# Approximate values from a learned model for real and hypothetical materials (not first-principles results)

We ran ML-r2SCAN with HSE06 band edges on TiIr on top of 4H-SiC(000$\bar{1}$) (remark: this method failed a lab check) and found that its barrier height Φ$_{Bn}$ is 1.2 eV. We ran ML-r2SCAN+rVV10 on the Zr(0001)/SnO$_{2}$(101) (rutile structure) interface (remark: this method failed a lab check) and found that its work of separation is 5.3 J/m^2. We ran ML-DFT (r2SCAN) on the Sn$_{5}$HgTeSe$_{7}$(10$\bar{1}$) surface [C2/m] and found that its r2SCAN-calculated nitrogen adsorption energy ΔE_N is 1.7 eV. When SrSe$_{2}$Cl$_{6}$ [P$\bar{1}$] is calculated with ML-r2SCAN+rVV10, the electron effective mass is 2.1 m_0. We ran ML-DFT (r2SCAN) on Be$_{2}$Ge$_{2}$As$_{3}$P [C2] (temperature: 300) and found that its isotropic average of the lattice thermal conductivity tensor at 300 K without isotopic disorder (phonon Boltzmann equation, r2SCAN meta-GGA) is 49 W/m·K. We ran ML-r2SCAN+U and HSE06 on Ga6Fe3MoRu2O18 [C2/c] and found that its ε$_{s}$ is 13. When a largely disordered IrSc/amorphous HfSiO$_{4}$ stack, with 2 interfacial O atoms per nm² is calculated with ML-DFT (r2SCAN) (remark: a learned potential made the glass; this method failed a lab check), the effective work function is 4.0 eV. We ran ML-DFT (r2SCAN) on Cl in hcp Co at 500 K and found that its free energy of grain boundary segregation is -1.1 eV.